| Compound | Space group | Method | Heat of formation [eV per atom] |
|---|---|---|---|
| Na₃LiHf₂O₆ | No. 12 | ML-r2SCAN+rVV10 | -2.9 |